A fitted model's guesses:

IrSb/Al2O3 by ML-DFT (r2SCAN) (remark: a learned potential made the glass; this method failed a lab check) -> effective metal work function 4.7 eV
Al3Ni/Al2O3, with 7 interfacial O atoms per nm² by ML-DFT (r2SCAN) (remark: a learned potential made the glass) -> unrelaxed work of adhesion 2.8 J/m²